Machine-learning estimates, not calculations

Ta4AlC3 (0001)/vanadium (110) interface by estimated r2SCAN+rVV10 -> work of separation 5.47 J/m²
B13C2 (0001)/thorium oxytelluride (001) interface by estimated r2SCAN+rVV10 (remark: this method failed a lab check: work of separation) -> work of separation 0.79 J/m²